Every entry in this file is a machine-learned estimate of what the listed functional would return, not a calculated or measured result. Some random noise has been added.

Our ML-estimated HSE06 estimate of the pairing energy (energy released on pairing) for neutral defects for Bi on N's site next to Re on B's site in h-BN (P63/mmc) is about 4.0 eV.
The ML-estimated r2SCAN data give the interface segregation energy (lowest-energy interface site minus semiconductor bulk site) for the Ag_i defect at the interface between Y and Si(110) (remark: an idealized interface) as -3.37 eV.
This section concerns Cu(111) on LaScO3(100) with Cl at 2.2 atoms per nm² trapped beneath the film (remark: not checked against measurements), whose interfacial work of separation (both surfaces relaxed, impurity retained by the one that binds it more strongly) in ML-estimated r2SCAN is 0.5 J/m².
For a vacancy of W next to Mg on W's site in 2H-WS2 (P63/mmc), we find the ML-estimated HSE06 binding energy (positive if they attract) (between neutral defects) to be 0.03 eV.
We consider the Pt3Sn(111)/V-ended VB2(0001) interface with Al at a coverage of 0.38 ML (remark: this method has passed no lab check, and failed one on pairs that react), for which the ML-estimated r²SCAN+rVV10 work of separation is 4.4 J/m².
Question: For a vacancy with two In and one N on neighbouring lattice sites in diamond cubic Si, what is the total neutral-cluster binding energy in ML-estimated HSE06? Answer: 5.6 eV.
